The ML-estimated electron effective mass exhibited by CdGa1.2In0.8S4 is 0.160 m₀.